Surrogate-model predictions

compound & theory & remark & work of separation [J/m^2] \\
\hline
Fm$\bar{3}$m Co$_{2}$MnGa(111) on an I4/mmm Gd$_{2}$BiO$_{2}$(101) substrate & ML-r2SCAN+rVV10 & - & 2.25 \\
Pm-3m SrHg(110) on Pnma GdScO3(100) & ML-r2SCAN+rVV10 & this method failed a lab check: work of separation & 1.23 \\
I4/mcm Mo5Ge3(101) on Pnma YScO3(110) & ML-r2SCAN+rVV10 & this method failed a lab check: work of separation & 1.75 \\
Cmc2$_{1}$ Zn$_{2}$PN$_{3}$(100) on a F$\bar{4}$3m GaP(110) substrate & ML-r2SCAN+rVV10 & - & 0.99 \\